Q: What does ML-r2SCAN with HSE06 band edges give for the F_Se defect in PbSe₃ (space group P4̄2₁m, No. 113) (in the growth that favours it most) (remark: further charges may be stable)?
A: The formation energy (EF = Eg/2) is 0.84 eV.

Task: estimate the ML-r2SCAN result for W₆₈Fe₃₂ metallic glass (remark: a learned potential made the glass).
Answer: density 16.07 g/cm^3

Task: estimate the ML model of a dielectric-dependent hybrid+SOC result for the junction between β-Al₁.₂₅In₀.₅Ga₀.₂₅O₃ and β-(Al₀.₃₇₅Ga₀.₆₂₅)₂O₃ on β-Al₀.₂₅Ga₁.₇₅O₃(001) (remark: this method failed a lab check).
Answer: ΔEv (β-Al₁.₂₅In₀.₅Ga₀.₂₅O₃ relative to β-Al₀.₇₅Ga₁.₂₅O₃) -0.01 eV

Q: What does ML-r2SCAN give for the (0001) surface of Cu3VTe3S (space group R3m) (from the bulk band edges)?
A: The ionization energy is 4.48 eV.

Task: estimate the ML-r2SCAN+rVV10 result for a-Mg₀.₅₁Si₀.₄₉O₀.₇₆N₀.₄₉ (remark: a learned potential made the glass).
Answer: density 2.88 g/cm^3

Task: estimate the ML-r2SCAN result for Ta3Zr on amorphous HfO2 with 2 O/nm² between them (remark: a learned potential made the glass).
Answer: unrelaxed work of adhesion 3.47 J m-2

Q: What does ML-r2SCAN+rVV10 with HSE06 band edges give for hexagonal MoS₂(0001) covered by tetragonal Sr₄As₂O(110)?
A: The ΔEv (Sr₄As₂O relative to MoS₂) is 0.97 eV.

Q: What does ML-r2SCAN+rVV10 give for amorphous C41Si34Bi20Zr5 oxynitride with 44% N (remark: a learned potential made the glass)?
A: The energy of formation from the elements is -1.62 eV/atom.